Machine-learning estimates, not calculations

[ML-r2SCAN] SiC (space group P63mc), Sn_Si bound to a nearest-neighbour Si vacancy in the +1 charge state, 4H: energy barrier for diffusion (excluding formation) = 6.56 eV
[surrogate r2SCAN] Co (space group P63/mmc), As_Co–V_Co pair, hcp: migration enthalpy = 0.78 eV
[ML-predicted r2SCAN] tetragonal ZrO2, Be on the Zr site paired with a Zr vacancy, q = -6: hopping barrier for long-range diffusion = 2.38 eV
[ML-estimated r2SCAN] TaC (space group Fm-3m), Br_Ta + V_Ta complex, rock-salt: migration barrier = 4.52 eV
[surrogate HSE06] C, interstitial Hf [+4], diamond-cubic: migration enthalpy = 2.97 eV
[ML-predicted DFT-r2SCAN] bixbyite O3Sc2, vanadium diffusing interstitially, charge state +3: migration barrier = 1.91 eV
[ML-estimated HSE06] HfO2, interstitial Pd with charge +3, monoclinic: long-range migration barrier = 3.56 eV
[surrogate r2SCAN] GaP (space group F-43m), C interstitial in charge state -2, zinc-blende: hopping barrier for long-range diffusion = 1.09 eV
[estimated HSE06] InGaZnO4 (space group P2/m), As migration by the interstitial mechanism, ordered crystalline, charge +5: migration enthalpy = 1.95 eV
[estimated HSE06] ZnTe, diffusing C interstitials [0], zinc-blende: diffusion barrier = 0.75 eV
[ML-r2SCAN] orthorhombic YF3, N_int with charge +1: energy barrier for diffusion (excluding formation) = 1 eV
[estimated r2SCAN] CdTe, Mo in interstitial configuration, q = 0, zinc-blende: long-range migration barrier = 0.79 eV